Estimated by a model fitted to DFT

When Y substituting for Ga as a nearest neighbour of C occupying one N site in wurtzite GaN (P63mc) is calculated with estimated HSE06, the reaction energy gain for C_N(+3) + Y_Ga(0) + 2 h⁺ → C_N–Y_Ga(+5) is 0.85 eV.
We ran ML-estimated r2SCAN on Cr atom at an interstitial site with charge +6 in HfO2 (polar orthorhombic) and found that its migration energy is 2.4 eV.
We ran estimated HSE06 on the nearest-neighbour configuration of Mg occupying one Zr site and the Na-on-Zr substitution in HfZrO4 (Pc) (an ordered alloy) (remark: shallow levels aren't counted) and found that its +1/0 level relative to the VBM is 0.67 eV.
When the first-neighbour pair formed by the H_i defect and a single As atom replacing N in wurtzite AlN is calculated with ML-estimated HSE06, the fixed-charge binding energy (q = +2) is -0.18 eV.
When the first-neighbour pair formed by substitutional Te on the O site and the P_Si substitutional defect in ZrSiO4 (I41/amd) is calculated with surrogate HSE06 (remark: shallow levels aren't counted), the ε(-1/-3) referenced to the valence band edge is 6.21 eV.
We ran ML-predicted HSE06 on the first-neighbour pair formed by Ag substituting for Si and the Co interstitial in 4H-SiC and found that its pair binding energy at total charge +2 is 0.99 eV.
When Br(O) diffusing via V(O), q = +3 in Al2O3 (θ-phase) is calculated with ML-estimated r2SCAN, the kinetic barrier to long-range diffusion is 2.35 eV.
We ran ML-estimated HSE06 on a nearest-neighbor pair of interstitial Be and substitutional Fe on the Ga sublattice in β-Ga2O3 and found that its Fermi-level-dependent binding energy at the conduction band's bottom is 1.13 eV.
We ran ML-r2SCAN on interstitial vanadium diffusion in rutile germanium(IV) oxide (singly positive) and found that its migration barrier is 0.99 eV.
We ran surrogate HSE06 on Ge on Mg's site next to La on Mg's site in MgO (Fm-3m) and found that its pair binding energy at total charge -2 is 1.33 eV.
When Sb on Sc's site next to interstitial N in C-type Sc2O3 is calculated with surrogate HSE06 (remark: shallow levels aren't counted), the ε(+5/+4) − E_V is 0.14 eV.
We ran ML-predicted HSE06 on Na on Hf's site next to interstitial Fe in hafnon, HfSiO4 and found that its binding energy (positive if they attract) (Fermi level at the valence band's top) is 1.45 eV.
We ran ML-predicted HSE06 on P replacing an As atom next to Ti at an Al site in zinc-blende AlAs and found that its energy released by the reaction P_As(0) + Ti_Al(0) → P_As–Ti_Al(0) is 0.2 eV.
We ran estimated HSE06 on a nearest-neighbor pair of Zn substituting for Si and Ge replacing a Si atom in α-quartz SiO2 (remark: shallow levels aren't counted) and found that its +1/0 transition level relative to the CBM (downward) is 7.27 eV.
We ran ML-predicted HSE06 on the Li_i defect directly beside Ge occupying one C site in C (Fd-3m) and found that its fixed-charge binding energy (q = +1) is 0.27 eV.
We ran ML-predicted HSE06 on the C_In-W_In pair in bixbyite In2O3 (Ia-3) and found that its binding energy evaluated at mid-gap is 0.2 eV.